Values estimated by a neural network for possibly hypothetical materials (not first-principles results)

Q: What does ML-r2SCAN+rVV10 with HSE06 band edges give for a zinc vacancy (V(Zn)) in ordered ZnTe0.5Se0.5 (space group P-4m2, tetragonal) (defect formation energy minimized over growth conditions) (remark: further charges may be stable)?
A: The formation energy with Fermi level in mid gap is 0.85 eV.

Task: estimate the ML-r2SCANh result for Ba2LaNb3N6O3 (space group Pmma, orthorhombic).
Answer: electronic permittivity 6.88

Task: estimate the ML-r2SCAN+rVV10 with HSE06 band edges result for F-43m AlP(110) on Fm-3m CdF2(110).
Answer: valence offset (film less substrate) 4.52 eV

Q: What does ML-DFT (r2SCAN) give for VMnSr (space group I4mm, tetragonal)?
A: The shear modulus is 21.6 GPa.

Task: estimate the ML-DFT (r2SCAN) result for β-Ga2O3 (100) with a Pt3Sn overlayer.
Answer: interface energy 1.56 J/m²

Task: estimate the ML-r2SCAN+rVV10 with HSE06 band edges result for Pa-3 RuSe2(100) on P-3m1 SnS2(0001).
Answer: valence offset (film less substrate) 1.05 eV

Q: What does ML-r2SCAN+rVV10 give for I4/mmm Pa(110) on F-43m GaP(100) (remark: this method failed a lab check)?
A: The work of separation is 2.85 J/m².

Q: What does ML-DFT (r2SCAN) give for the (110) surface of U3RhPd4 (space group C2/m)?
A: The work function is 3.67 eV.

Q: What does ML-DFT (r2SCAN) give for BeCo10Sb3Pt2Rh12 (space group R32)?
A: The energy of formation is -0.10 eV per atom.

Q: What does ML-DFT (r2SCAN) give for NaCdHP2O7 (space group P-1, triclinic)?
A: The static permittivity is 7.1.

Task: estimate the ML-DFT (r2SCAN) result for H20WC26N6O9 (space group P21).
Answer: electronic permittivity by r2SCAN 3.12

Task: estimate the ML-r2SCAN+rVV10 with HSE06 band edges result for Pm-3m ScAl3(111) on I41/a SrWO4(101), fit 3 (remark: this method failed a lab check).
Answer: electron barrier 1.16 eV

Task: estimate the ML-r2SCAN with HSE06's shift result for amorphous Ge29In46Sb6Te19 (remark: a learned potential made the glass; this method failed a lab check).
Answer: estimated Tauc gap 0.27 eV

Task: estimate the ML-r2SCAN with hybrid band edges result for the a-Ta0.6Al0.4O2.1/Si interface (remark: a learned potential made the glass; this method failed a lab check).
Answer: electron barrier 0.85 eV

Q: What does an ML model of a dielectric-dependent hybrid + SOC give for the Ca0.5Pb0.5Zr0.25Ti0.75O3–Ba0.5Pb0.5Zr0.75Ge0.25O3 heterointerface, (001) orientation, at the in-plane lattice constant of BaHf0.25Ti0.75O3 (remark: this method failed a lab check)?
A: The hole barrier from the first layer into the second is 0.54 eV.

Q: What does ML-DFT (r2SCAN) give for Ti4AlGeC2 (space group P-6m2)?
A: The estimated band gap is 0.00 eV.

Task: estimate the ML-DFT (r2SCAN) result for Hf8C4N (space group R-3m, rhombohedral).
Answer: energy of formation -1.01 eV per atom

Q: What does ML-DFT (r2SCAN) give for Ba2Pd4PtSn3 (1 0 1) (space group P-4m2, tetragonal)?
A: The work function is 2.81 eV.

Q: What does ML-DFT (r2SCAN) give for a dilute Sr solute in Sn (space group I41/amd)?
A: The heat of solution from its element is -1.18 eV.

Task: estimate the ML-hybrid DFT (HSE06) result for LuScAl3Ga3O12 (space group P2_1/c, monoclinic).
Answer: estimated band gap 5.50 eV

Q: What does ML-r2SCAN+rVV10 give for a DyNiSb (110) (F-43m)/BaF2 (110) (Fm-3m) junction (remark: this method failed a lab check)?
A: The work of separation is 0.92 J/m².

Task: estimate the ML-RPBE result for Mg2NiPd (0 0 1) (space group Fm-3m, cubic).
Answer: adsorption energy of N by RPBE 0.18 eV

Q: What does ML-hybrid DFT (HSE06) give for Cs2AgSbSe4 (space group I-4)?
A: The estimated band gap is 1.70 eV.

Q: What does ML-r2SCAN+U give for RbUBr6 (space group R-3m, rhombohedral)?
A: The hole mass is 3.14 m_e.

Task: estimate the ML-r2SCAN+rVV10 result for monolayer PtTe2 on PtTe.
Answer: unrelaxed work of separation 0.45 J/m²

Task: estimate the ML-r2SCAN+rVV10 result for CsYGe2Cl8 (space group P-1, triclinic).
Answer: estimated band gap 3.69 eV

Task: estimate the ML-DFT (r2SCAN) result for Fe7Al9 (space group R-3m, rhombohedral).
Answer: shear modulus 79 GPa

Q: What does ML-r2SCAN+rVV10 give for the rock salt-type SrO (001)–Al (001) interface (remark: this method failed a lab check)?
A: The work of separation is 0.97 J/m².

Task: estimate the ML-DFT (r2SCAN) result for CuNi2MoO6 (space group P2_1/c, monoclinic).
Answer: hole mass 5.5 m_e

Task: estimate the ML-DFT (r2SCAN) result for Li2(B2H7)(BH4) (space group Cmmm, orthorhombic).
Answer: bulk modulus 15.0 GPa

Task: estimate the ML-DFT (r2SCAN) result for MgH2 (2 0 1) (space group P4_12_12, tetragonal).
Answer: surface energy 0.58 J/m²

Q: What does ML-DFT (r2SCAN) give for Ti4Zn5Sn12Pd51 (11-20) (space group P3m1, trigonal)?
A: The surface energy is 1.49 J/m².